ML-r2SCAN+rVV10 with HSE06 band edges predicts that V2AlC(0001) (P63/mmc) deposited on BiSe2(100) (C2/m) (remark: this method failed a lab check) has an electron barrier of 0.58 eV.

ML-r2SCAN+rVV10 with HSE06 band edges gives HfN(100) (Fm-3m) deposited on GaP(110) (F-43m) (remark: this method failed a lab check) an electron barrier of 1.48 eV.

ML-r2SCAN+rVV10 with HSE06 band edges gives Im-3m W(110) on P-3m1 Cs2PtC2(11-20) (remark: this method failed a lab check) an electron barrier of 0.77 eV.

ML-r2SCAN+rVV10 with HSE06 band edges gives TaC(100) (Fm-3m) deposited on BaCu2O2(001) (I41/amd), lattice match 2 (remark: this method failed a lab check) an electron barrier of 0.61 eV.

ML-r2SCAN+rVV10 with HSE06 band edges predicts that LaBi(100) (Fm-3m) deposited on SrF2(111) (Fm-3m) (remark: this method failed a lab check) has an electron barrier of 2.31 eV.

ML-r2SCAN+rVV10 with HSE06 band edges predicts that YB12(100) (Fm-3m) deposited on CdGeAs2(101) (I-42d) (remark: this method failed a lab check) has an electron barrier of 0.20 eV.

ML-r2SCAN+rVV10 with HSE06 band edges gives Ta(110) (Im-3m) deposited on TiS3(10-1) (P21/m) (remark: this method failed a lab check) an electron barrier of 0.17 eV.

ML-r2SCAN+rVV10 with HSE06 band edges gives Fm-3m Al(100) on Pnnm RuSb2(101) (remark: this method failed a lab check) an electron barrier of 0.23 eV.